## ZnScON in P3m1
ML-r²SCAN+rVV10 results
predicted band gap: 2.70 eV

## CdAlGeAs3 in Cc, Al and Cd on each other's sites, charge: 0
ML-r2SCAN results
energy to exchange two nearby atoms: 0.21 eV

## amorphous Ge10Po9S56Te25
ML-r²SCAN+D3 results
remark: a learned potential made the glass
formation energy: -0.07 eV/atom

## bilayer MnO2
ML-r²SCAN+rVV10 results
remark: this method failed a lab check
work of separation: 0.371 J/m²

## TlMgGa4O8 in F-43m
ML-HSE06 results
predicted band gap: 0.15 eV

## two-layer TaCoTe2 slab
ML-r²SCAN+rVV10 results
remark: this method failed a lab check
work of separation: 0.372 J/m²

## CaY2ScBi4 in P2/m, (001)-oriented surface
ML-r2SCAN results
surface energy: 0.60 J/m2

## Ti4VCN4 in I4/mmm, (213) surface
ML-r2SCAN results
work function: 3.07 eV

## Sn3SbY2 in Immm
ML-r²SCAN+rVV10 results
bulk modulus: 65 GPa

## PdPt2Zn3 in P4/mmm
ML-r2SCAN results
plasma frequency: 6.97 eV

## trigonal GeO2 (10-10)/CaIn2P2 (0001) heterojunction
ML-r²SCAN+rVV10 with HSE06 band edges results
valence offset (film less substrate): -3.84 eV

## CdSiN2 in I-42d, (101)-oriented surface, from the bulk band edges
ML-HSE06 results
ionization potential: 5.21 eV

## amorphous Si0.57Ba0.43OxNy (N/(N+O) = 0.36)
ML-r2SCAN results
remark: a learned potential made the glass
static dielectric constant: 11.8

## amorphous Ti56Ni44 oxide
ML-r2SCAN results
remark: a learned potential made the glass
static dielectric constant: 23.7

## Zr2Ga2Sn2Se5 in P4/mmm
ML-HSE06 results
predicted band gap: 0.00 eV

## ZrNO4 in P21/m, (001)-oriented surface
ML-r2SCAN results
surface energy: 0.29 J/m2